1. amorphous Si0.87Mg0.07Hf0.06O0.37N1.04: ML-r²SCAN+rVV10 (remark: a learned potential made the glass) material density 3.4 g/cm³